the In0.8125Al0.1875As0.8125P0.1875/Al0.125In0.875P heterojunction on a (001) In0.8125Al0.1875As substrate was studied in ML-HSE06 + SOC (remark: this method failed a lab check), where its conduction band offset (second layer relative to the first layer) equals 0.29 eV.
Within ML-HSE06 + SOC, Hg0.5Zn0.375Mg0.125S/Al0.4375Ga0.5625As0.8125Sb0.1875 on GaAs(001) (remark: this method failed a lab check) is found to have a conduction band offset (second layer relative to the first layer) of 1.10 eV.
Within ML-HSE06 + SOC, the GaSb0.25As0.75/GaP0.625As0.375 heterojunction on a (001) GaAs substrate (remark: this method failed a lab check) is found to have a conduction band offset (second layer relative to the first layer) of 0.19 eV.
In0.3125Ga0.6875As/Si on InP(001) was studied in ML-HSE06 + SOC (remark: this method failed a lab check), where its conduction band offset (second layer relative to the first layer) equals -0.20 eV.
the In0.1875Al0.125Ga0.6875As/AlAs heterojunction on a (001) In0.6875Al0.3125As substrate was studied in ML-HSE06 + SOC (remark: this method failed a lab check), where its conduction band offset (second layer relative to the first layer) equals 0.44 eV.
Al0.375Ga0.625As/AlAs0.625P0.375 on GaAs(001) was studied in ML-HSE06 + SOC (remark: this method failed a lab check), where its conduction band offset (second layer relative to the first layer) equals -0.39 eV.
the Ge0.96875Si0.03125/Al0.4375In0.5625P heterojunction on a (110) GaAs substrate was studied in ML-HSE06 + SOC (remark: this method failed a lab check), where its conduction band offset (second layer relative to the first layer) equals 0.16 eV.
Within ML-HSE06 + SOC, In0.3125Ga0.6875As0.375P0.625/In0.5625Ga0.4375As on AlAs0.625Sb0.375(001) (remark: this method failed a lab check) is found to have a conduction band offset (second layer relative to the first layer) of -0.39 eV.
the ZnTe0.6875Se0.3125/In0.4375Al0.3125Ga0.25As0.0625Sb0.9375 heterojunction on a (110) GaSb substrate was studied in ML-HSE06 + SOC (remark: this method failed a lab check), where its conduction band offset (second layer relative to the first layer) equals 0.09 eV.
the GaSb0.625As0.375/MgSe0.875S0.125 heterojunction on a (001) InP substrate was studied in ML-HSE06 + SOC (remark: this method failed a lab check), where its conduction band offset (second layer relative to the first layer) equals 0.43 eV.
Within ML-HSE06 + SOC, the Ge0.25Si0.75/Sn0.125Si0.875 heterojunction on a (001) Ge0.9Sn0.1 substrate (remark: this method failed a lab check) is found to have a conduction band offset (second layer relative to the first layer) of 0.08 eV.
the Ga0.25Al0.75Sb/Ga0.1875In0.8125Sb heterojunction on a (001) Al0.375Ga0.625Sb substrate was studied in ML-HSE06 + SOC (remark: this method failed a lab check), where its conduction band offset (second layer relative to the first layer) equals -0.68 eV.
Within ML-HSE06 + SOC, the Cd0.8125Zn0.1875Se/Ga0.75Al0.25Sb heterojunction on a (001) Zn0.125Cd0.875Se substrate (remark: this method failed a lab check) is found to have a conduction band offset (second layer relative to the first layer) of 0.90 eV.
In0.125Al0.1875Ga0.6875As/Al0.5625Ga0.4375As on Ge(110) was studied in ML-HSE06 + SOC (remark: this method failed a lab check), where its conduction band offset (second layer relative to the first layer) equals 0.26 eV.
Within ML-HSE06 + SOC, the AlSb0.3125As0.6875/AlSb0.5P0.5 heterojunction on a (001) InP substrate (remark: this method failed a lab check) is found to have a conduction band offset (second layer relative to the first layer) of -0.13 eV.
Within ML-HSE06 + SOC, the GaSb0.875As0.125/Al0.8125Ga0.1875As0.4375Sb0.5625 heterojunction on a (001) InP0.5625Sb0.4375 substrate (remark: this method failed a lab check) is found to have a conduction band offset (second layer relative to the first layer) of 0.39 eV.
the Ge0.625Si0.375/MgS heterojunction on a (001) Si0.0625Ge0.9375 substrate was studied in ML-HSE06 + SOC (remark: this method failed a lab check), where its conduction band offset (second layer relative to the first layer) equals 0.51 eV.
the Al0.8125In0.1875Sb/CdSe heterojunction on a (001) ZnTe substrate was studied in ML-HSE06 + SOC (remark: this method failed a lab check), where its conduction band offset (second layer relative to the first layer) equals -1.23 eV.
the Ga0.5Al0.5N/Al0.8125In0.1875N heterojunction on a (0001) ZnO substrate was studied in ML-HSE06 + SOC (remark: this method failed a lab check), where its conduction band offset (second layer relative to the first layer) equals -0.18 eV.
Within ML-HSE06 + SOC, the Ga0.5In0.5P/In0.1875Al0.8125As0.75Sb0.25 heterojunction on a (001) InP substrate (remark: this method failed a lab check) is found to have a conduction band offset (second layer relative to the first layer) of 0.43 eV.
Si0.71875Ge0.28125/Si0.71875Ge0.1875Sn0.09375 on Si0.75Ge0.25(001) was studied in ML-HSE06 + SOC (remark: this method failed a lab check), where its conduction band offset (second layer relative to the first layer) equals -0.03 eV.
Within ML-HSE06 + SOC, the InP0.6875As0.3125/In0.25Al0.75As0.1875Sb0.8125 heterojunction on a (110) InP substrate (remark: this method failed a lab check) is found to have a conduction band offset (second layer relative to the first layer) of 0.59 eV.
the Si0.5625Ge0.34375Sn0.09375/Ge0.21875Si0.78125 heterojunction on a (001) Si0.75Ge0.25 substrate was studied in ML-HSE06 + SOC (remark: this method failed a lab check), where its conduction band offset (second layer relative to the first layer) equals -0.07 eV.
the InP0.5As0.5/In0.625Ga0.375As0.375P0.625 heterojunction on a (001) AlAs0.4375Sb0.5625 substrate was studied in ML-HSE06 + SOC (remark: this method failed a lab check), where its conduction band offset (second layer relative to the first layer) equals 0.13 eV.
Within ML-HSE06 + SOC, the In0.25Al0.25Ga0.5As/Ga0.75In0.25As heterojunction on a (001) GaAs substrate (remark: this method failed a lab check) is found to have a conduction band offset (second layer relative to the first layer) of -0.29 eV.
InAs/AlN0.25Sb0.75 on InP(001) was studied in ML-HSE06 + SOC (remark: this method failed a lab check), where its conduction band offset (second layer relative to the first layer) equals 1.05 eV.
In0.5Ga0.5As/Hg0.5Mg0.5S on GaSb(001) was studied in ML-HSE06 + SOC (remark: this method failed a lab check), where its conduction band offset (second layer relative to the first layer) equals 0.23 eV.
Within ML-HSE06 + SOC, the Ga0.3125In0.6875As/AlAs heterojunction on a (110) Ge substrate (remark: this method failed a lab check) is found to have a conduction band offset (second layer relative to the first layer) of 0.55 eV.
the Si/Ge0.53125Si0.46875 heterojunction on a (110) Si0.25Ge0.75 substrate was studied in ML-HSE06 + SOC (remark: this method failed a lab check), where its conduction band offset (second layer relative to the first layer) equals 0.33 eV.
the Ge0.03125Si0.96875/Sn0.03125Ge0.96875 heterojunction on a (110) Ge substrate was studied in ML-HSE06 + SOC (remark: this method failed a lab check), where its conduction band offset (second layer relative to the first layer) equals 0.40 eV.
Within ML-HSE06 + SOC, the ZnTe/Hg0.3125Cd0.1875Mg0.5Se heterojunction on a (001) Zn0.125Cd0.875Se substrate (remark: this method failed a lab check) is found to have a conduction band offset (second layer relative to the first layer) of -1.28 eV.
the Ge0.0625Si0.9375/Ge0.21875Si0.78125 heterojunction on a (110) GaAs substrate was studied in ML-HSE06 + SOC (remark: this method failed a lab check), where its conduction band offset (second layer relative to the first layer) equals 0.10 eV.